These calculated values have been blurred a little, so none is exact

1. monoclinic hafnium dioxide (P21/c, no. 14), In_Hf-Nb_Hf pair: approximate HSE06 binding energy (positive if they attract) (In_Hf(0) + Nb_Hf(+1) → In_Hf–Nb_Hf(+1)) 0.48 eV
2. 4H-SiC (P63mc), Be on Si's site next to interstitial F: approximate HSE06 (remark: Be_Si–F_i can rearrange into a lower defect) binding energy (positive if they attract) (between neutral defects) 3.76 eV
3. α-quartz silicon(IV) oxide, S_O-Cu_i pair: approximate HSE06 binding energy (positive if they attract) (between neutral defects) 0.72 eV
4. alpha-aluminium oxide (R-3c, no. 167), Zr_Al-Zr_Al pair: approximate HSE06 binding energy (positive if they attract) (Zr_Al(0) + Zr_Al(0) → Zr_Al–Zr_Al(0)) 1.85 eV
5. wurtzite GaN (P63mc), Cd on Ga's site next to Fe on Ga's site: approximate HSE06 binding energy (positive if they attract) (Cd_Ga(-1) + Fe_Ga(0) → Cd_Ga–Fe_Ga(-1)) 0.08 eV
6. zincite (zinc monoxide), Mg_Zn-Va_Zn pair: approximate HSE06 binding energy (positive if they attract) (Mg_Zn(0) + v_Zn(+1) → Mg_Zn–v_Zn(+1)) 0.44 eV